Provenance: each value below was estimated by a machine-learned model emulating the named method, and none was calculated or measured. Some random noise has been added.

Here the binding energy (drop in energy from two distant neutral defects to one neutral pair) for a pair of adjacent defects in β-Si3N4 comprising an interstitial vanadium atom and interstitial Hf is given by ML-estimated HSE06 as 1.2 eV.
ML-estimated HSE06 puts the neutral-pair binding energy for Bi substituting for Mo with Si on the Se sublattice as its nearest neighbour in monolayer MoSe2 at 1.4 eV.
The short answer is that the ML-estimated HSE06 pair dissociation energy (energy needed to split the neutral pair into isolated neutral defects) for P at a site normally held by O in the first coordination shell of H at an interstitial site in hafnon, HfSiO4 is 3.9 eV.
This section concerns the Zn interstitial paired with Br at a site normally held by O at nearest-neighbour distance in HfSiO4 (remark: all defects neutral), whose defect-pair binding energy in ML-estimated HSE06 is -0.94 eV.
For reference, the ML-estimated HSE06 pairing energy (isolated neutral defects minus neutral pair, positive if bound) for the S vacancy directly beside Nb on the Zn sublattice in zinc-blende ZnS is 1.8 eV.
According to ML-estimated HSE06, the pair binding energy for a complex of a single Cr interstitial and an extra C atom between lattice sites at nearest-neighbour separation in CeO2 (remark: all defects neutral) equals 2.96 eV.
For a system consisting of the H_i defect and one Ca atom in place of a host Si atom side by side in 3C-SiC, the ML-estimated HSE06 defect binding energy (pair and separate parts all uncharged, positive means bound) is about 3.1 eV.
Note that the ML-estimated HSE06 pairwise binding energy for a single Sc atom replacing Zr adjacent to P substituting for Hf in HfZrO4 (Pc) (remark: all defects neutral) is 4.6 eV.
The table lists the ML-estimated HSE06 defect binding energy (pair and separate parts all uncharged, positive means bound) for the nearest-neighbour configuration of an extra B atom between lattice sites and a single Co interstitial in ZnTe as 3.1 eV.
